Estimated by a model fitted to DFT

When GdTaO4(001) deposited on CaWO4(001) is calculated with estimated r2SCAN+rVV10, the work of separation is 2.03 J/m^2.
We ran estimated r2SCAN+rVV10 on Zr3O(0001) deposited on Ag(110) and found that its work of separation is 2.86 J/m^2.
When LaZn5(0001) deposited on LaMg2(111) is calculated with estimated r2SCAN+rVV10, the work of separation is 2.44 J/m^2.
When LaMg3(110) deposited on CaNb2O6(010) is calculated with estimated r2SCAN+rVV10 (remark: this method failed a lab check: work of separation), the work of separation is 1.48 J/m^2.
When LaPt2(100) deposited on TiIr3(110) is calculated with estimated r2SCAN+rVV10, the work of separation is 3.99 J/m^2.
We ran estimated r2SCAN+rVV10 on Cu2HgSiTe4(001) deposited on TiO2(100) [P4_2/mnm] and found that its work of separation is 0.36 J/m^2.
When YNiSb(100) deposited on BaAgP(10-10) is calculated with estimated r2SCAN+rVV10, the work of separation is 1.44 J/m^2.
We ran estimated r2SCAN+rVV10 on BaPd(111) deposited on MnAl(001) and found that its work of separation is 1.92 J/m^2.